Rough figures, taken from calculations and perturbed at random

* α-Al2O3 (R-3c), C on O's site next to Y on Al's site: approximate HSE06 pairing energy (> 0 is attractive) for C_O (q = -1) + Y_Al (q = 0) ⇌ (C_O–Y_Al) (q = -1) 0.33 eV
* wurtzite GaN (P6₃mc), substitutional Cd impurity at the Ga site neighboring the F interstitial: approximate HSE06 (remark: Cd_Ga–F_i can rearrange into a lower defect; F_i can rearrange into a lower defect) pairing energy (> 0 is attractive) for Cd_Ga (q = -1) + Fᵢ (q = -1) ⇌ (Cd_Ga–Fᵢ) (q = -2) 0.07 eV
* 4H-CSi (P6₃mc), C-on-Si antisite neighboring a Si vacancy: approximate HSE06 (remark: C_Si–v_Si can rearrange into a lower defect; v_Si can rearrange into a lower defect) pairing energy (> 0 is attractive) for C_Si (q = 0) + V_Si (q = 0) ⇌ (C_Si–V_Si) (q = 0) 0.49 eV
* alpha-quartz O₂Si, substitutional Ga impurity at the Si site neighboring the K interstitial: approximate HSE06 pairing energy (> 0 is attractive) for Ga_Si (q = 0) + Kᵢ (q = +1) ⇌ (Ga_Si–Kᵢ) (q = +1) 0.65 eV
* diamond cubic Si (Fd3̄m), B on a lattice site neighboring Bi on a lattice site: approximate HSE06 pairing energy (> 0 is attractive) for B_Si (q = -1) + Bi_Si (q = +1) ⇌ (B_Si–Bi_Si) (q = 0) 0.83 eV